ML estimates for known or invented materials.

With ML-HSE, we obtain for Pu₂LaO₆ (space group Cm) a reflectance below the gap of 0.162. Calculations on beta-sodium aluminate with ML-HSE yield a reflectance below the gap of 0.0483.